These calculated values have been blurred a little, so none is exact

Compound	Symmetry	Case	Method	Remark	E(+1/0) − E_VBM [eV]
monoclinic HfO2	P21/c	interstitial O with interstitial O as its nearest neighbour	approximate HSE06	O_i–O_i(0) is lower with its parts further apart	1.03